Surrogate-model predictions

The magnesium-lithium pair (Mg_{Hf}–Li_{i}) in ferroelectric orthorhombic hafnia was studied in estimated DFT-HSE06 (remark: shallow levels aren't counted), where its transition level above valence band (+1/-1) equals 0.97 eV.
Al on C's site next to B on Si's site in 4H-SiC in P63mc was studied in estimated DFT-HSE06 (remark: shallow levels aren't counted), where its transition level above valence band (-1/-2) equals 2.52 eV.